Estimates for ideal, clean interfaces

MoP(0001) [P-6m2] on top of TaC(100) [Fm-3m] was studied in ML-predicted r2SCAN+rVV10, where its work of separation equals 3.94 J/m².
R-3m NaScO2(10-14) on Fd-3m Si(110) was studied in ML-predicted r2SCAN+rVV10, where its work of separation equals 0.91 J/m².
Within ML-predicted r2SCAN+rVV10, FeNi3(111) [Pm-3m] on top of ZrSiSe(001) [P4/nmm] is found to have a work of separation of 1.58 J/m².
Within ML-predicted r2SCAN+rVV10, Nb3Sn(100) [Pm-3n] on top of PbBi2S4(001) [Pnma] (remark: this method failed a lab check: work of separation) is found to have a work of separation of 2.33 J/m².
Y2BiO2(001) [I4/mmm] on top of TlBr(110) [Pm-3m] was studied in ML-predicted r2SCAN+rVV10 (remark: this method failed a lab check: work of separation), where its work of separation equals 1.43 J/m².
Within ML-predicted r2SCAN+rVV10, Tc(10-10) [P6_3/mmc] on top of CdP2(100) [Pna2_1] (remark: this method failed a lab check: work of separation) is found to have a work of separation of 2.15 J/m².
Within ML-predicted r2SCAN+rVV10, BaO2(001) [I4/mmm] on top of LiF(100) [Fm-3m] is found to have a work of separation of 0.37 J/m².
Within ML-predicted r2SCAN+rVV10, NiSb2(010) [Pnnm] on top of YScO3(100) [Pnma] (remark: this method failed a lab check: work of separation) is found to have a work of separation of 0.88 J/m².
Within ML-predicted r2SCAN+rVV10, P63/mmc Ru2B3(10-10) on P63/mmc AgAlO2(10-10) (remark: this method failed a lab check: work of separation) is found to have a work of separation of 2.59 J/m².
cubic perovskite-structured KMgF3(110) with a Cu(111) overlayer was studied in ML-predicted r2SCAN+rVV10 (remark: this method failed a lab check: a work of adhesion's change between two substrates), where its work of separation equals 0.49 J/m².
Within ML-predicted r2SCAN+rVV10, Ti5Al2C3(0001) [R-3m] on top of TaB2(0001) [P6/mmm] is found to have a work of separation of 7.21 J/m².
V2C(010) [Pbcn] on top of AlAs(110) [F-43m] was studied in ML-predicted r2SCAN+rVV10 (remark: this method failed a lab check: work of separation), where its work of separation equals 2.53 J/m².